* YTh2UInO10 [R-3m], (01-15) surface: ML-DFT-r2SCAN ionization potential 6.3 eV